Estimated by a model fitted to DFT

Mg(0001) on TiSi-terminated Ti5Si3(0001) by ML-estimated r²SCAN+rVV10 (remark: this method has passed no lab check, and failed one on pairs that react) => interface separation energy 1.81 J/m2
tetragonal Ba2Nb5O9(001)/tetragonal MnPd(101) interface by ML-estimated r²SCAN+rVV10 => work of separation per unit area 1.6 J/m2
orthorhombic RuB2(110)/H-phase Ti2AlN(0001) interface by ML-estimated r²SCAN+rVV10 => work of separation per unit area 5.35 J/m2
rhombohedral Ni3S2(10-11)/tetragonal BaNb7O9(001) interface by ML-estimated r²SCAN+rVV10 => work of separation per unit area 1.32 J/m2
body-centered cubic Mo(100)/orthorhombic Zr2Se(100) interface by ML-estimated r²SCAN+rVV10 => work of separation per unit area 3.03 J/m2
orthorhombic FeAl3Si2(001)/orthorhombic TiGe2(010) interface by ML-estimated r²SCAN+rVV10 => work of separation per unit area 2.34 J/m2
B2 YbIn(100)/CsCl-type HoRh(110) interface by ML-estimated r²SCAN+rVV10 => work of separation per unit area 2.36 J/m2
I4/mcm Cr5B3(112) on C2221 Y3TaO7(110) by ML-estimated r²SCAN+rVV10 (remark: this method failed a lab check: work of separation) => work of separation per unit area 2.85 J/m2
cubic Pd3Sn(111)/cubic TmAu(110) interface by ML-estimated r²SCAN+rVV10 => work of separation per unit area 2.9 J/m2
cubic CoAl(110)/orthorhombic CoGe2(110) interface by ML-estimated r²SCAN+rVV10 => work of separation per unit area 3.21 J/m2
orthorhombic ZrGe2(010)/hexagonal ZrNi3(10-11) interface by ML-estimated r²SCAN+rVV10 => work of separation per unit area 4.31 J/m2
I41/amd WB(001) on P63mc GaN(10-10) by ML-estimated r²SCAN+rVV10 (remark: this method failed a lab check: work of separation) => work of separation per unit area 2.3 J/m2